Surrogate-model predictions

formula, space group, system, theory, remark, result
ZnS, F-43m, "Ta migration by the interstitial mechanism, zinc-blende, charge +4", ML-estimated DFT-r2SCAN, -, migration barrier 1.57 eV
rutile tin dioxide, #136, In substituting for Sn next to Ca substituting for Sn, surrogate DFT-HSE06, shallow levels aren't counted, (-1/-2) level relative to the valence band maximum 1.44 eV
anatase titanium dioxide, #141, O vacancy next to Se substituting for O, estimated DFT-HSE06, -, E_b (positive means attraction) for Se_O^+6 + V_O^+2 -> (Se_O–V_O)^+8 -0.48 eV
theta-alumina, -, N at an interstitial site next to Na substituting for Al, surrogate DFT-HSE06, -, E_b (positive means attraction) for neutral defects 3.44 eV
h-boron nitride, -, N vacancy next to Ta substituting for B, ML-DFT-HSE06, shallow levels aren't counted, (+3/+2) level relative to the valence band maximum 0.49 eV
NiSi, Pnma, "Se migration by the vacancy mechanism, orthorhombic, on Ni's site, paired with a vacancy of Ni", surrogate DFT-r2SCAN, -, migration barrier 2.36 eV
c-silicon, -, Na at an interstitial site next to a single vacancy, surrogate DFT-HSE06, -, E_b (positive means attraction) for V_Si^-2 + Na_i^+1 + e⁻ -> (V_Si–Na_i)^-2 1.46 eV
diamond-cubic germanium, -, "Hf diffusing interstitially, 1+ charge state", ML-estimated DFT-r2SCAN, -, migration barrier 1.83 eV
IGZO, #10, "Ti substituting for Ga next to Ti substituting for Ga, ordered alloy", ML-estimated DFT-HSE06, -, E_b (positive means attraction) for Ti_Ga^+1 + Ti_Ga^+1 -> (Ti_Ga–Ti_Ga)^+2 -0.21 eV
SiC, F-43m, "Nb migration by the vacancy mechanism, 3C, on C's site, paired with a vacancy of C, charge +1", ML-estimated DFT-r2SCAN, -, migration barrier 6.16 eV
hexagonal lanthanum oxide, #164, C substituting for O next to Ag substituting for La, estimated DFT-HSE06, -, E_b (positive means attraction) for Ag_La^-2 + C_O^+4 -> (Ag_La–C_O)^+2 2.76 eV
α-quartz silica, -, "diffusion of O-site As via O vacancies, 1- charge state", surrogate DFT-HSE06, -, migration barrier 4.87 eV
ordered Hf0.5Zr0.5O2, #7, "Li at an interstitial site next to Lu substituting for Hf, ordered alloy", ML-estimated DFT-HSE06, -, E_b (positive means attraction) for Lu_Hf^-1 + Li_i^-1 -> (Lu_Hf–Li_i)^-2 0.07 eV
ZrSiO4, I41/amd, "Ga migration by the vacancy mechanism, zircon-type, on O's site, paired with a vacancy of O, charge -1", surrogate DFT-HSE06, -, migration barrier 3.61 eV
zinc-blende indium phosphide, -, "Al diffusing interstitially, 3+ charge state", estimated DFT-r2SCAN, -, migration barrier 1.46 eV
diamond (carbon), -, Cu at an interstitial site next to B at a substitutional site, ML-predicted DFT-HSE06, shallow levels aren't counted, (0/-1) level relative to the valence band maximum 4.76 eV
monoclinic zirconia, #14, Zn substituting for Zr next to W substituting for Zr, ML-DFT-HSE06, -, E_b (positive means attraction) for W_Zr^+2 + Zn_Zr^-1 -> (W_Zr–Zn_Zr)^+1 0.8 eV
zinc-blende ZnSe, #216, Mo substituting for Zn next to In substituting for Zn, ML-DFT-HSE06, shallow levels aren't counted, (+3/+2) level relative to the valence band maximum 0.29 eV
β-Si3N4, P63/m, P on Si's site next to Te on N's site, ML-estimated DFT-HSE06, -, E_b (positive means attraction) for P_Si^-1 + Te_N^+1 -> (P_Si–Te_N)^0 2.4 eV
zinc-blende gallium arsenide, -, Te substituting for As next to F substituting for As, ML-DFT-HSE06, -, E_b (positive means attraction) for Fermi level at the valence band maximum -0.35 eV
hexagonal germanium dioxide, -, Y substituting for Ge next to Sn substituting for Ge, ML-predicted DFT-HSE06, shallow levels aren't counted, (+1/0) level relative to the valence band maximum 1.31 eV
m-hafnium oxide, -, Lu substituting for Hf next to I substituting for O, ML-DFT-HSE06, shallow levels aren't counted, (0/-2) level relative to the valence band maximum 5.24 eV
zinc-blende SiGe, F-43m, "Sc on Ge's site next to interstitial O, an ordered alloy", ML-DFT-HSE06, -, E_b (positive means attraction) for Fermi level at the valence band maximum 0.53 eV
zinc-blende gallium antimonide, #216, Zr substituting for Ga next to Sn substituting for Ga, ML-estimated DFT-HSE06, -, E_b (positive means attraction) for neutral defects -0.17 eV